Values estimated by a neural network for real and hypothetical materials (not first-principles results).

ML-DFT (r2SCAN) gives U2NiP (space group Pna2_1, orthorhombic) a shear wave velocity of 2.1 km s⁻¹.

ML-DFT (r2SCAN) predicts that Pb2SnTeO6 (space group C2/c, monoclinic) has a shear wave velocity of 2.3 km s⁻¹.

ML-DFT (r2SCAN) predicts that CaSn(LuO3)2 (space group R-3) has a shear wave velocity of 2.9 km s⁻¹.

ML-r2SCAN+U gives CoBi2O4 (space group Fd-3m, cubic) a shear wave velocity of 1.9 km s⁻¹.

ML-DFT (r2SCAN) predicts that CaIn2CuSi2Rh (space group R-3m, rhombohedral) has a shear wave velocity of 2.6 km s⁻¹.

ML-r2SCAN+rVV10 predicts that Li8SnGe3Te4S8 (space group P-1) has a shear wave velocity of 2.0 km s⁻¹.

ML-DFT (r2SCAN) predicts that Ba2Al5Cu2Sn2 (space group R-3m, rhombohedral) has a shear wave velocity of 2.5 km s⁻¹.

ML-DFT (r2SCAN) predicts that Rb3V5O14 (space group P31m) has a shear wave velocity of 2.4 km s⁻¹.

ML-DFT (r2SCAN) predicts that TbRh2Ge2 (space group I4/mmm, tetragonal) has a shear wave velocity of 2.7 km s⁻¹.

ML-DFT (r2SCAN) gives LaPdAsF (space group P4/nmm) a shear wave velocity of 2.3 km s⁻¹.

ML-r2SCAN+rVV10 gives Lu4SbTe3 (space group Pbcn, orthorhombic) a shear wave velocity of 1.9 km s⁻¹.

ML-r2SCAN+U+rVV10 gives C3H3MnAgO6 (space group P2_13, cubic) a shear wave velocity of 1.8 km s⁻¹.

ML-DFT (r2SCAN) gives YNi2P2 (space group I4/mmm, tetragonal) a shear wave velocity of 3.8 km s⁻¹.

ML-r2SCAN+rVV10 predicts that RbYbBiS4 (space group R-3m, rhombohedral) has a shear wave velocity of 1.8 km s⁻¹.

ML-DFT (r2SCAN) predicts that NbRu4Co6 (space group Cmmm) has a shear wave velocity of 3.2 km s⁻¹.

ML-r2SCAN+rVV10 gives Rb3Be2PaO6 (space group P-1, triclinic) a shear wave velocity of 2.2 km s⁻¹.